Machine-learning estimates, not calculations

diamond cubic Si, Cr_i-Cu_i pair by ML-HSE06 (remark: shallow levels aren't counted) → +1/0 ionization level above the VBM 1.07 eV
monoclinic ZrO2 (space group P21/c), complex of In occupying one Zr site and Re on the Zr sublattice at nearest-neighbour separation by ML-estimated HSE06 (remark: shallow levels aren't counted) → ε(-2/-3) referenced to the valence band edge 5.01 eV
zinc-blende ZnS (space group F-43m), Mo on Zn's site next to interstitial N by ML-estimated HSE06 (remark: shallow levels aren't counted) → position of the +1/0 level above the VBM 1.61 eV
zinc-blende GaAs (space group F-43m), Fe on Ga's site next to interstitial K by surrogate HSE06 (remark: shallow levels aren't counted) → transition level above valence band (+1/0) 0.16 eV
wurtzite GaN, In_Ga-Ta_Ga complex by ML-HSE06 (remark: shallow levels aren't counted) → ε(+2/+1) referenced to the valence band edge 2.5 eV
rutile (TiO2), 1NN complex of Si substituting for O with the Mg-on-Ti substitution by surrogate HSE06 (remark: shallow levels aren't counted) → +4/+2 charge-state transition energy above the VBM 2.12 eV
hexagonal La2O3, C on O's site next to interstitial Cu by ML-HSE06 (remark: shallow levels aren't counted) → -1/-3 level, VBM-referenced 4.93 eV
alpha-quartz SiO2 (space group P3221), vacancy of Si next to interstitial Cr by ML-estimated HSE06 (remark: shallow levels aren't counted) → transition level above valence band (+1/0) 2.83 eV